Machine-learning estimates, not calculations

We ran surrogate HSE06 on Zr incorporated on the Hf sublattice paired with the Na interstitial in monoclinic HfO2 (remark: shallow levels aren't counted) and found that its E_CBM - E(0/-) is 0.24 eV.